Values estimated by a neural network:

We ran ML-r2SCAN+rVV10 on defect chalcopyrite ZnAl2Se4(001)/cubic Ge(110), coincidence cell 2 (remark: this method failed a lab check) and found that its work of separation W_sep is 0.8 J/m². We ran ML-r²SCAN on SrCaF4 (P2_1/c) and found that its static k value is 8.